Approximate values: calculated results with some random noise added.

As for the F interstitial next to Sr substituting for Zr in m-ZrO2 (remark: Sr_Zr–F_i(-1) can rearrange into a lower defect; the host may rearrange around Sr_Zr–F_i(-1); Sr_Zr–F_i can rearrange into a lower defect), the metastable charge-state transition level (-/2-) referenced to the VBM with approximate HSE06 hybrid DFT comes out at about 2.72 eV.
[approximate HSE06 hybrid DFT] The energy of segregation to the interface from within In0.5Al0.5As for Ge replacing Al or In at the interface of In0.5Al0.5As grown on InP(001) (sheet concentration of 1.43×10¹⁴ atoms/cm²) is -0.05 eV.
With the approximate r2SCAN meta-GGA functional, the ΔEm for 3D migration for vacancy-mediated Ca diffusion on the Al sublattice in zinc-blende AlAs (F-43m, cubic, 4- charge state) (remark: The guest and the vacancy have formal charges of one sign, so they may repel, and be kept together only by the definition; In r2SCAN a form with the empty site further from the guest, or the host further rearranged, lies up to 0.1 eV below the lowest compact form; The r2SCAN search in 216 sites also met a path whose top is at only about 1.5 eV) works out to about 1.86 eV.
The ΔE relative to the closest pair (lowest found, q = +1, d = 4.71 Å) obtained with approximate r2SCAN meta-GGA for Si on a lattice site next to N on a lattice site in Ge-I is about 0.3 eV.
Q: What is the approximate r2SCAN meta-GGA charge-state transition level (+/0) referenced to the VBM for F substituting for O next to Al substituting for Y in cubic Y2O3? A: about 4.6 eV.
